Predictions of a model fitted to DFT:

Ga₄Te₂W₃Se₈S₂ (#2) was studied in ML-r2SCAN+rVV10 (remark: without LO-TO splitting), where its highest zone-center phonon frequency equals 397 cm⁻¹.

CaSeS₂ (#26) was studied in ML-r²SCAN (remark: without LO-TO splitting), where its highest zone-center phonon frequency equals 386 cm⁻¹.

Within ML-r2SCAN+rVV10, RhCs₂OF₅ (#63) (remark: without LO-TO splitting) is found to have a highest zone-center phonon frequency of 947 cm⁻¹.

Within ML-r2SCAN+rVV10, C₆H₄PbS₂ (#14) (remark: without LO-TO splitting) is found to have a highest zone-center phonon frequency of 3212 cm⁻¹.

Hf7SnO16 (P42/n) was studied in ML-r²SCAN (remark: without LO-TO splitting), where its highest zone-center phonon frequency equals 766 cm⁻¹.

C4H12I5N (C2/c) was studied in ML-r2SCAN+rVV10 (remark: without LO-TO splitting), where its highest zone-center phonon frequency equals 3201 cm⁻¹.

BaSr2Sb2Se2S4 (P1) was studied in ML-r2SCAN+rVV10 (remark: without LO-TO splitting), where its highest zone-center phonon frequency equals 327 cm⁻¹.

FeCd₂Na₃O₆ (#12) was studied in ML-r2SCAN+U (remark: without LO-TO splitting), where its highest zone-center phonon frequency equals 545 cm⁻¹.

Within ML-r²SCAN, PbMgAg₂S₄ (#111) (remark: without LO-TO splitting) is found to have a highest zone-center phonon frequency of 337 cm⁻¹.

SnCr₃Ni₂S₈ (#166) was studied in ML-r²SCAN (remark: without LO-TO splitting), where its highest zone-center phonon frequency equals 376 cm⁻¹.

Within ML-r²SCAN, GaIn₂Sr₉P₉ (#2) (remark: without LO-TO splitting) is found to have a highest zone-center phonon frequency of 320 cm⁻¹.

Si3Ge2N (Immm) was studied in ML-r²SCAN (remark: without LO-TO splitting), where its highest zone-center phonon frequency equals 693 cm⁻¹.

Within ML-r²SCAN, SnCu₂Pd₈ (#12) (remark: without LO-TO splitting) is found to have a highest zone-center phonon frequency of 225 cm⁻¹.

Within ML-r²SCAN, TiZnCuKS₄ (#40) (remark: without LO-TO splitting) is found to have a highest zone-center phonon frequency of 445 cm⁻¹.

Within ML-r2SCAN+U, NiPbLi₄O₆ (#5) (remark: without LO-TO splitting) is found to have a highest zone-center phonon frequency of 611 cm⁻¹.

Ti₄Mg₆Sb₃O₁₈ (#216) was studied in ML-r²SCAN (remark: without LO-TO splitting), where its highest zone-center phonon frequency equals 764 cm⁻¹.

Within ML-r²SCAN, InY₂GdS₆ (#18) (remark: without LO-TO splitting) is found to have a highest zone-center phonon frequency of 352 cm⁻¹.

Sr₂Sb (#139) was studied in ML-r2SCAN+rVV10 (remark: without LO-TO splitting), where its highest zone-center phonon frequency equals 147 cm⁻¹.

wurtz-kesterite FeAg₂SiS₄ was studied in ML-r²SCAN (remark: without LO-TO splitting), where its highest zone-center phonon frequency equals 498 cm⁻¹.

BaCoO2 (Cmmm) was studied in ML-r2SCAN+U+rVV10 (remark: without LO-TO splitting), where its highest zone-center phonon frequency equals 596 cm⁻¹.

Within ML-r²SCAN, Gd₄La₂Ba₆O₁₅ (#61) (remark: without LO-TO splitting) is found to have a highest zone-center phonon frequency of 609 cm⁻¹.

Sm6ThAl2Se2N (P1) was studied in ML-r²SCAN (remark: without LO-TO splitting), where its highest zone-center phonon frequency equals 391 cm⁻¹.

Within ML-r²SCAN, SrHfV2O8 (I-4m2) (remark: without LO-TO splitting) is found to have a highest zone-center phonon frequency of 943 cm⁻¹.

BaN₃Br (#11) was studied in ML-r²SCAN (remark: without LO-TO splitting), where its highest zone-center phonon frequency equals 2224 cm⁻¹.

Within ML-r2SCAN+U, Ti₂SrO₄ (#63) (remark: without LO-TO splitting) is found to have a highest zone-center phonon frequency of 658 cm⁻¹.

BeMg₃S₄ (#121) was studied in ML-r²SCAN (remark: without LO-TO splitting), where its highest zone-center phonon frequency equals 467 cm⁻¹.

Within ML-r²SCAN, Y3InO (Pm-3m) (remark: without LO-TO splitting) is found to have a highest zone-center phonon frequency of 366 cm⁻¹.

Within ML-r2SCAN+rVV10, Sc₂MgI₂Br₃ (#12) (remark: without LO-TO splitting) is found to have a highest zone-center phonon frequency of 295 cm⁻¹.

MnO₂ (#194) was studied in ML-HSE06+D3 (remark: without LO-TO splitting), where its highest zone-center phonon frequency equals 748 cm⁻¹.

WSrF₆ (#2) was studied in ML-r2SCAN+U (remark: without LO-TO splitting), where its highest zone-center phonon frequency equals 621 cm⁻¹.

Within ML-r²SCAN, ZnAgSbS₄ (#33) (remark: without LO-TO splitting) is found to have a highest zone-center phonon frequency of 376 cm⁻¹.

KMnC₂O₆ (#2) was studied in ML-r2SCAN+U (remark: without LO-TO splitting), where its highest zone-center phonon frequency equals 1505 cm⁻¹.